Estimated by a model fitted to DFT

estimated HSE06 gives As on the O site paired with a O vacancy, q = -1 in Y2O3 (bixbyite) a kinetic barrier to long-range diffusion of 2.91 eV.

ML-estimated r2SCAN predicts that Ta(i) in charge state +2 in ZnTe (zinc-blende) has a migration barrier of 1.62 eV.

ML-estimated r2SCAN predicts that Mn in interstitial configuration carrying total charge +2 in zinc-blende BAs has a long-range migration barrier of 1.52 eV.

ML-predicted r2SCAN predicts that W_int, q = +2 in Si (diamond-cubic) has a migration enthalpy of 1.63 eV.

surrogate r2SCAN gives Ca in interstitial configuration with charge +2 in CdTe (zinc-blende) a migration barrier of 0.98 eV.

ML-r2SCAN gives mobile interstitial Br [+1] in SnO2 in P42/mnm (rutile) a diffusion barrier of 0.54 eV.

ML-estimated r2SCAN predicts that migration of interstitial N in HfSiO4 in I41/amd (zircon-type, charge -1) has a migration barrier of 1.27 eV.

ML-predicted r2SCAN gives Mo_i^+3 in rutile GeO2 a migration barrier of 2.14 eV.

ML-estimated HSE06 gives Ni atom at an interstitial site [+1] in C (diamond-cubic) a diffusion barrier of 0.54 eV.

ML-r2SCAN predicts that Zr migration by the interstitial mechanism in LiTaO3 in R3c (rhombohedral, charge +2) has a long-range migration barrier of 2.27 eV.

ML-predicted r2SCAN predicts that the Cr_Ir–V_Ir complex in Ir (fcc) has a rate-limiting migration barrier of 2.28 eV.

ML-predicted HSE06 predicts that substitutional Si on the Ga sublattice diffusing with a Ga vacancy, q = +1 in GaSb in F-43m (zinc-blende) has a migration barrier of 1.95 eV.

ML-r2SCAN predicts that In_Si bound to a nearest-neighbour Si vacancy carrying total charge +1 in SiC (3C) has a kinetic barrier to long-range diffusion of 6.83 eV.

ML-predicted r2SCAN predicts that interstitial Co diffusion in ZnO in P63mc (wurtzite, charge 0) has an activation energy for migration of 0.44 eV.

ML-predicted r2SCAN gives I_int in charge state -1 in bulk hexagonal BN a migration energy of 0.27 eV.

ML-r2SCAN gives S_Si + V_Si complex in NiSi in Pnma (orthorhombic) a migration barrier of 1.51 eV.

ML-predicted r2SCAN gives N in interstitial configuration in charge state -1 in ZrSiO4 in I41/amd (zircon-type) a migration barrier of 1.19 eV.

ML-predicted r2SCAN predicts that Ru in interstitial configuration in charge state +2 in HfO2 in Pca21 (polar orthorhombic) has a migration barrier of 3.11 eV.

ML-r2SCAN predicts that vacancy-mediated Cu_C (V_C partner) in TaC in Fm-3m (rock-salt) has a hopping barrier for long-range diffusion of 3.99 eV.

surrogate HSE06 gives Y(i) with charge +3 in germanium an energy barrier for diffusion (excluding formation) of 1.42 eV.

ML-estimated HSE06 predicts that the +2 state of interstitial Mn in Al2O3 in R-3c (corundum) has a migration energy of 3.35 eV.

ML-estimated HSE06 gives Pd_int, q = +2 in Cu2O (cuprite) a diffusion barrier of 0.83 eV.

ML-HSE06 gives mobile interstitial As in the -1 charge state in YOF in R-3m (rhombohedral) a rate-limiting migration barrier of 1.17 eV.

surrogate r2SCAN gives Zn_Ti–V_Ti pair in rock-salt TiC a long-range migration barrier of 4.91 eV.